{"compound": "IrSnCoTiSc", "space_group": "I4/mmm, #139", "method": "ML-r2SCAN", "average linear thermal expansion coefficient at 300 K [ppm/K]": 8.7}
{"compound": "interface between VNi2Ga and ZnO(000-1)", "method": "ML-r2SCAN with HSE06 band edges", "remark": "this method failed a lab check", "n-type SBH [eV]": 0.02}
{"compound": "Sr6PoSe5", "space_group": "C2/m, #12", "method": "ML-r2SCAN+rVV10", "formation energy per atom [eV/atom]": -2.26}
{"compound": "Ca2P2O7", "space_group": "C2/c", "method": "ML-r2SCAN+rVV10", "conduction-band effective mass [m₀]": 0.53}
{"compound": "Sc2SnTe28Mo21Se18", "space_group": "P2_1, #4", "method": "ML-r2SCAN+rVV10", "effective mass (holes) [m₀]": 2.58}
{"compound": "Ga2S3", "space_group": "P6_1, #169", "system": "substitutional P on the S site, Δμ at the growth limit of lowest defect ΔHf", "method": "ML-r2SCAN with HSE06 band edges", "remark": "further charges may be stable", "formation energy with the Fermi level at midgap [eV]": 0.70}
{"compound": "1L SnS in contact with NbN(100)", "method": "ML-r2SCAN+rVV10", "unrelaxed interfacial cleavage energy [J m-2]": 1.60}
{"compound": "Zr2Co2Sn", "space_group": "P4/mbm", "method": "ML-r2SCAN", "predicted VBM–CBM gap [eV]": 0.00}